Learned estimates of DFT results for real and hypothetical materials (not calculations):

| Formula | Functional | Remark | Work of adhesion [J m-2] |
|---|---|---|---|
| BL TaCoSe₄ | ML-r2SCAN+rVV10 | this method failed a lab check | 0.345 |